# Surrogate-model predictions for known or invented materials

cubic YRhPdIn (space group F-43m, cubic) / ML-r²SCAN / estimated band gap 0.00 eV
rhombohedral U3Zr5Co8 (space group R-3m, rhombohedral) / ML-r²SCAN / formation energy -0.15 eV/atom
NaTaO3/CaSnO3 heterojunction on a (001) K0.5Ag0.5NbO3 substrate / an ML model of a dielectric-dependent hybrid + spin-orbit coupling (remark: this method failed a lab check) / electron barrier from the first layer into the second 0.18 eV
tetragonal CeZnAsO (space group P4/nmm, tetragonal) / ML-r²SCAN / phonon-limited resistivity at 300 K 69 μΩ cm
hexagonal CoTaSe4 (space group P-6m2, hexagonal) / ML-r2SCAN+rVV10 / plasma frequency 0.94 eV
trigonal Ca5SnS6 (space group P-3m1, trigonal), interstitial In atom (In_i) / an ML model of the study of a defect (r2SCAN, against HSE06's band edges) (remark: further charges may be stable) / defect's formation energy in mid-gap, under the growth that favours it 2.60 eV
non-crystalline (Ga2O3)0.598(In2O3)0.271(ZnO)0.131 / ML-r2SCAN+rVV10 (remark: a learned potential made the glass) / formation energy -1.91 eV/atom
tetragonal Y2NiZrO (space group P4/mmm, tetragonal) / ML-r²SCAN / plasma frequency 3.43 eV
P-3m1 SiTe2 (01-11) on a Fm-3m CaS (100) substrate, lattice match 2 / ML-r2SCAN+rVV10 with HSE06 band edges (remark: this method failed a lab check) / electron barrier 2.59 eV
tetragonal BaZnCdTeSe2 (space group P-4m2, tetragonal), temperature: 300 / ML-r2SCAN+rVV10 / mean lattice thermal conductivity with one isotope of each element at 300 K by the Boltzmann equation in r2SCAN 1.74 W/(m K)
orthorhombic NaSbSe (space group Pnma, orthorhombic), neutral vacant Se site (VSe), Se-rich / ML-r²SCAN / formation energy 1.80 eV
CaSr on top of HfO2, with 7 interfacial O atoms per nm² / ML-r²SCAN (remark: a learned potential made the glass; this method failed a lab check) / effective work function 3.32 eV
trigonal RbGa2Hf4N3 (space group P-3, trigonal), (0001) surface / ML-r2SCAN+rVV10 / work function 2.16 eV
tetragonal TiMgGa2 (space group I-42d, tetragonal) / ML-r2SCAN+rVV10 / estimated band gap 0.00 eV
AgW on amorphous SiO2 / ML-r²SCAN (remark: a learned potential made the glass; this method failed a lab check) / effective work function 3.88 eV
trigonal BaSbPbH (space group P3m1, trigonal) / ML-HSE / estimated band gap 0.54 eV